Estimated by a model fitted to DFT

orthorhombic MoO3(100)/orthorhombic Sb2S3(100) interface / estimated r2SCAN+rVV10 / separation work 0.2 J m-2
Be(0001) on a Ta-terminated TaN(10−11) (tungsten carbide structure) substrate / estimated r2SCAN+rVV10 (remark: this method has passed no lab check, and failed one on pairs that react) / ideal work of separation (W_sep) 4 J m-2
Zn(0001) on a Re-terminated ReB2(0001) (rhenium diboride type) substrate / estimated r2SCAN+rVV10 (remark: this method has passed no lab check, and failed one on pairs that react) / ideal work of separation (W_sep) 3.09 J m-2
zircon-type TbAsO4(100)/orthorhombic CaSO4(001) interface / estimated r2SCAN+rVV10 / separation work 0.91 J m-2
monoclinic In2Ge2O7(010)/cubic RbBr(100) interface / estimated r2SCAN+rVV10 / separation work 0.68 J m-2
hexagonal LaCu2(0001)/bcc Li(110) interface / estimated r2SCAN+rVV10 / separation work 1.81 J m-2
cubic Laves phase YNi2(111)/hexagonal Tc(0001) interface / estimated r2SCAN+rVV10 / separation work 3.63 J m-2
TiAl(101) on a V-terminated V3Si(111) (A15 type) substrate / estimated r2SCAN+rVV10 (remark: this method has passed no lab check, and failed one on pairs that react) / ideal work of separation (W_sep) 3.7 J m-2
orthorhombic SrSnO3(001)/orthorhombic LaScO3(001) interface / estimated r2SCAN+rVV10 / separation work 3.1 J m-2
tetragonal WSi2(001)/tetragonal Ti2N(110) interface / estimated r2SCAN+rVV10 / separation work 4.46 J m-2
antifluorite Rh2P(100)/cubic ZnGa2O4(100) interface / estimated r2SCAN+rVV10 (remark: this method failed a lab check: work of separation) / separation work 2.39 J m-2
monoclinic MoO2(10-1)/fcc Pt(100) interface / estimated r2SCAN+rVV10 / separation work 2 J m-2
Pm-3m RbMnF3(100) on Pm-3m RbGeI3(100) / estimated r2SCAN+rVV10 / separation work 0.39 J m-2
cubic NaCl(110)/monoclinic Bi2In4S9(001) interface / estimated r2SCAN+rVV10 / separation work 0.6 J m-2
tetragonal Nb3B2(100)/rhombohedral Bi2Te3(0001) interface / estimated r2SCAN+rVV10 (remark: this method failed a lab check: work of separation) / separation work 1.92 J m-2
tetragonal Ni3P(100)/cubic HoTl(110) interface / estimated r2SCAN+rVV10 / separation work 2.99 J m-2
P63/mmc Nd(0001) on P21/c MoO2(10-1) / estimated r2SCAN+rVV10 / separation work 3.14 J m-2
hexagonal BeO(0001)A/monoclinic Te2O5(100) interface / estimated r2SCAN+rVV10 / separation work 2.19 J m-2
Pm-3m TiRe(100) on Fm-3m InTe(100) / estimated r2SCAN+rVV10 / separation work 2.86 J m-2
rhombohedral Ti8C5(0001)/fcc Pb(111) interface / estimated r2SCAN+rVV10 / separation work 2.68 J m-2
tetragonal Hf3Si2(111)/fcc Cu(100) interface / estimated r2SCAN+rVV10 / separation work 3.34 J m-2
skutterudite IrAs3(110)/hexagonal NaO(10-10) interface / estimated r2SCAN+rVV10 / separation work 1.35 J m-2
cubic RhSi(111)/NaTl-type LiGa(111) interface / estimated r2SCAN+rVV10 / separation work 2.39 J m-2
L12 HfIr3(100)/stannite Ag2ZnSnS4(001) interface / estimated r2SCAN+rVV10 (remark: this method failed a lab check: work of separation) / separation work 2.58 J m-2